Neural-network predictions for real and hypothetical materials.

We ran ML-r²SCAN+rVV10 with HSE06 band edges on P63/mmc Ti(0001) on C2/c Ta2O5(100) (remark: this method failed a lab check) and found that its Schottky barrier to the conduction band is 0.5 eV.
We ran ML-r²SCAN+rVV10 with HSE06 band edges on hexagonal Co(10-10) on top of IrSb₃(110) (remark: this method failed a lab check) and found that its Schottky barrier to the conduction band is 0.7 eV.
We ran ML-r²SCAN+rVV10 with HSE06 band edges on NbP(001) on top of CuCl(100) (remark: this method failed a lab check) and found that its Schottky barrier to the conduction band is 1.3 eV.
When Ti₈C₅(01-15) on top of NaBr(100) is calculated with ML-r²SCAN+rVV10 with HSE06 band edges (remark: this method failed a lab check), the Schottky barrier to the conduction band is 0.7 eV.
When Er(10-10) on top of Ba₂HfS₄(001), lattice match 2 is calculated with ML-r²SCAN+rVV10 with HSE06 band edges (remark: this method failed a lab check; 4f levels left out), the Schottky barrier to the conduction band is -1.0 eV.
When Pt(111) on top of rhombohedral InSe(0001) is calculated with ML-r²SCAN+rVV10 with HSE06 band edges (remark: this method failed a lab check), the Schottky barrier to the conduction band is 0.2 eV.
We ran ML-r²SCAN+rVV10 with HSE06 band edges on Mo₃B₂(110) on top of NaHF₂(01-12) (remark: this method failed a lab check) and found that its Schottky barrier to the conduction band is 2.6 eV.
We ran ML-r²SCAN+rVV10 with HSE06 band edges on Pm-3n Nb3Ge(110) on P21/c Ca3WO6(010) (remark: this method failed a lab check) and found that its Schottky barrier to the conduction band is 0.4 eV.
We ran ML-r²SCAN+rVV10 with HSE06 band edges on V(110) on top of SrCaSn(101) (remark: this method failed a lab check) and found that its Schottky barrier to the conduction band is 0.1 eV.
We ran ML-r²SCAN+rVV10 with HSE06 band edges on β-MoTe₂(001) on top of ZrGeO₄(112) (remark: this method failed a lab check) and found that its Schottky barrier to the conduction band is 2.5 eV.
We ran ML-r²SCAN+rVV10 with HSE06 band edges on Nb₃Ge(100) on top of MgCN₂(11-20), lattice match 3 (remark: this method failed a lab check) and found that its Schottky barrier to the conduction band is 2.0 eV.
When Ti₂AlC(0001) on top of PtGeSe(010) is calculated with ML-r²SCAN+rVV10 with HSE06 band edges (remark: this method failed a lab check), the Schottky barrier to the conduction band is 0.2 eV.
When Im-3m Fe(100) on P4/nmm NaMgAs(001) is calculated with ML-r²SCAN+rVV10 with HSE06 band edges (remark: this method failed a lab check), the Schottky barrier to the conduction band is 0.0 eV.
We ran ML-r²SCAN+rVV10 with HSE06 band edges on Nd(0001) on top of AgYTe₂(100) (remark: this method failed a lab check; 4f levels left out) and found that its Schottky barrier to the conduction band is 0.5 eV.
When Nb₃Ge(111) on top of Na₂S₅(011) is calculated with ML-r²SCAN+rVV10 with HSE06 band edges (remark: this method failed a lab check), the Schottky barrier to the conduction band is 1.9 eV.
When LaRu₂(100) on top of MgIn₂S₄(100) is calculated with ML-r²SCAN+rVV10 with HSE06 band edges (remark: this method failed a lab check), the Schottky barrier to the conduction band is 0.2 eV.